Estimated by a model fitted to DFT

Compound	Theory	Remark	Ideal work of separation (W_sep) [J/m²]
cubic YH2(111)/orthorhombic Pd3S(111) interface	ML-r2SCAN+rVV10	-	2.6
cubic NiAl(110)/cubic LaTe(100) interface	ML-r2SCAN+rVV10	-	1.5
Pm-3m Ti3AlC(110) on Pa-3 PdAs2(100)	ML-r2SCAN+rVV10	-	3.7
hexagonal Mg(10-11)/trigonal Tm2O2S(01-11) interface	ML-r2SCAN+rVV10	this method failed a lab check: work of separation	1.3